trigonal Y3Ru2Hg (P-3m1, no. 164) was studied in ML-r2SCAN+rVV10, where its absolute value of the spin polarization at E_F equals 2.9 %.

hexagonal SrNi2CdAs2 (P-6m2, no. 187) was studied in ML-r²SCAN, where its absolute value of the spin polarization at E_F equals 5.6 %.

Within ML-r²SCAN, rhombohedral CoFe2SnTe2 (R3m, no. 160) is found to have an absolute value of the spin polarization at E_F of 1.2 %.

Within ML-r²SCAN, cubic Mn3GaN (Pm-3m, no. 221) is found to have an absolute value of the spin polarization at E_F of 3.3 %.

Within ML-r²SCAN, cubic CrRu4Ga2Hg (Fm-3m, no. 225) is found to have an absolute value of the spin polarization at E_F of 1.1 %.

rhombohedral Zn3NiO6 (R-3m, no. 166) was studied in ML-r2SCAN+U, where its absolute value of the spin polarization at E_F equals 69.8 %.

Within ML-r²SCAN, orthorhombic HfSi4Ni8Mo2 (Imm2, no. 44) is found to have an absolute value of the spin polarization at E_F of 1.8 %.

Within ML-r²SCAN, orthorhombic VCoCa (Cmcm, no. 63) is found to have an absolute value of the spin polarization at E_F of 0.0 %.

Within ML-r²SCAN, Ce4Si3N2 (I4/mmm) is found to have an absolute value of the spin polarization at E_F of 21.0 %.

Within ML-r²SCAN, tetragonal Ra2Sr4Ti4CoAu8 (I4/mmm, no. 139) is found to have an absolute value of the spin polarization at E_F of 0.4 %.

tetragonal Ti2Ni9Sn (P4/mmm, no. 123) was studied in ML-r²SCAN, where its absolute value of the spin polarization at E_F equals 21.9 %.

Within ML-r²SCAN, tetragonal Li4Mg5Fe6Ni11 (P4_2/mmc, no. 131) is found to have an absolute value of the spin polarization at E_F of 36.8 %.